Predictions of a model fitted to DFT

ML-DFT (r2SCAN) run on InGaWO6 in P-31c, T = 300 K finished: percentage share of four-phonon interactions in the scattering of heat-conducting phonons = 4.29